Estimates for ideal, clean interfaces

1. Pm-3m Ca3BiN(110) on Pna21 BeSiN2(010): ML-predicted r2SCAN+rVV10 work of interfacial separation 1.11 J/m²
2. platinum diselenide (0001) [P-3m1]/Ti3O(0001) [P-31c] interface: ML-predicted r2SCAN+rVV10 work of interfacial separation 2.9 J/m²
3. lanthanum indate (010)/vanadium(110) interface: ML-predicted r2SCAN+rVV10 (remark: this method failed a lab check: a work of adhesion's change between two substrates) work of separation (WoS) 3.91 J/m²
4. diniobium carbide (01−11)/ruthenium(0001) interface: ML-predicted r2SCAN+rVV10 (remark: this method has passed no lab check, and failed one on pairs that react) work of separation (WoS) 4.81 J/m²
5. germanium dioxide (10-10) [P3121]/BaMg2Bi2(0001) [P-3m1] interface: ML-predicted r2SCAN+rVV10 work of interfacial separation 2.14 J/m²
6. yttrium orthoaluminate (001)/hafnium(0001) interface: ML-predicted r2SCAN+rVV10 (remark: this method failed a lab check: a work of adhesion's change between two substrates) work of separation (WoS) 2.44 J/m²
7. Pt3Si(11-1) [C2/m]/tin niobate (100) [C2/c] interface: ML-predicted r2SCAN+rVV10 (remark: this method failed a lab check: work of separation) work of interfacial separation 1.25 J/m²
8. niobium nitride (110)/iridium(111) interface: ML-predicted r2SCAN+rVV10 (remark: this method has passed no lab check, and failed one on pairs that react) work of separation (WoS) 4.1 J/m²
9. molybdenum phosphide (10-11) [P-6m2]/cobalt(10-10) [P63/mmc] interface: ML-predicted r2SCAN+rVV10 work of interfacial separation 3.87 J/m²
10. LaMg(110) [Pm-3m]/ScPd3(111) [Pm-3m] interface: ML-predicted r2SCAN+rVV10 work of interfacial separation 2.78 J/m²
11. copper zinc germanium selenide (101) [I-42m]/zinc metasilicate (110) [C2/c] interface: ML-predicted r2SCAN+rVV10 work of interfacial separation 0.69 J/m²
12. Pm-3m VIr3(111) on R3m MoS2(0001): ML-predicted r2SCAN+rVV10 (remark: this method failed a lab check: work of separation) work of interfacial separation 1.68 J/m²
13. tantalum monoboride (010) [Cmcm]/Ti4O5(001) [I4/m] interface: ML-predicted r2SCAN+rVV10 work of interfacial separation 3.56 J/m²
14. scandium dodecaboride (100) [Fm-3m]/HZO(001) [P-1] [baddeleyite (001)] interface: ML-predicted r2SCAN+rVV10 (remark: this method failed a lab check: work of separation) work of interfacial separation 2.6 J/m²
15. bismuth metasilicate (100) [Cmc21]/dicalcium silicate (010) [Pnma] interface: ML-predicted r2SCAN+rVV10 work of interfacial separation 1.73 J/m²
16. zirconium silicate (101)/Pt3Sn(111) interface: ML-predicted r2SCAN+rVV10 (remark: this method failed a lab check: a work of adhesion's change between two substrates) work of separation (WoS) 1.3 J/m²